formula; space group; system; theory; remark; result
Nb3Au2 on β-Ga2O3(-201); -; -; ML-r2SCAN with HSE06 band edges; this method failed a lab check; electron barrier -0.09 eV
GeSiTe3; P-1; -; ML-r²SCAN; -; mean linear thermal expansion at 300 K 17.5 ppm/K
Be5Rb3K2F15(100) surface; P1, #1; from the bulk band edges; ML-r²SCAN; -; ionization energy 8.17 eV
HfAsS; P4/nmm; -; ML-optB86b-vdW; -; energy of formation -1.15 eV/atom
amorphous Al16W8Sb45Te31 (at.%); -; -; ML-r2SCAN with HSE06's shift; "a learned potential made the glass; this method failed a lab check"; predicted Tauc gap 0.67 eV
Ni6Fe2AsO11; Pmna, #53; -; ML-HSE; -; electronic permittivity 5.14
LaLu0.75Al0.25O3/LaScO3 heterojunction, strained to PrScO3 (001); -; -; an ML model of a dielectric-dependent hybrid with spin–orbit coupling; this method failed a lab check; hole barrier from the first layer into the second 0.45 eV
PtBiAgS3; P212121, #19; missing S atom (v_S); ML-DD-RSH-CAM; further charges may be stable; transition level above valence band (0/-1) 1.23 eV
WLa3O7; P212121, #19; -; ML-r2SCAN+U; -; mean electron mass 4.7 m_e
Cmc21 Gd3GaO6 (110) on Fd-3m Si (100); -; -; ML-r2SCAN+rVV10 with HSE06 band edges; 4f levels left out; valence offset (film less substrate) -3.24 eV
amorphous SiO2–Al2O3–Sc2O3 (78.8 mol% SiO2, 18.2 mol% Al2O3, 3 mol% Sc2O3); -; -; ML-r²SCAN; a learned potential made the glass; predicted gap with tail states 4.50 eV
Zn5Au7Y; Imm2, #44; -; ML-HSE; -; predicted band gap 0.00 eV
BiAu2La; P63/mmc, #194; -; ML-r²SCAN; -; mean linear thermal expansion at 300 K 16.7 ppm/K
Si3P2H6; I213, #199; calculated at 300 K; ML-r²SCAN; -; isotopically pure lattice thermal conductivity 1.61 W/(m K)
SnP3/ZnO (10-10) Schottky junction; -; -; ML-r2SCAN with HSE06 band edges; this method failed a lab check; electron barrier -0.07 eV
In3YS6; P21/m, #11; -; ML-r2SCAN+rVV10; -; mean electron mass 0.34 m_e